Output of a DFT surrogate for possibly hypothetical materials (not first-principles results).

When ScTaC (space group #59) is calculated with ML-r²SCAN+rVV10, the shear modulus is 87 GPa.